Properties predicted by machine learning for real and hypothetical materials (not first-principles results)

amorphous La82Ir18 oxide
functional: ML-r2SCAN+rVV10
remark: a learned potential made the glass
E-modulus: 78 GPa

amorphous Te17Al12.4Ti6O64.6
functional: ML-r2SCAN+rVV10
remark: a learned potential made the glass
E-modulus: 69 GPa

amorphous W72Ta28
functional: ML-r2SCAN
remark: a learned potential made the glass; the modulus is about 15% above a fully relaxed glass's
E-modulus: 204 GPa

amorphous germanium-tellurium-selenium (23 at.% Ge, 45 at.% Te and 32 at.% Se)
functional: ML-r2SCAN+rVV10
remark: a learned potential made the glass
E-modulus: 17 GPa